Rough figures, taken from calculations and perturbed at random

| Formula | Space group | Case | Method | Remark | Result |
|---|---|---|---|---|---|
| monoclinic HfO2 | - | extra H atom between lattice sites immediately neighbouring interstitial O | approximate HSE06 | - | ε(+1/-1) above the valence band maximum 1.65 eV |
| HfZrO4 | Pc | complex of a Mg atom occupying a Hf site and a H atom at an interstitial site, an ordered alloy | approximate HSE06 | the host may rearrange around Mg_Hf–H_i(+1) | E(+1/-1) − E_VBM 0.52 eV |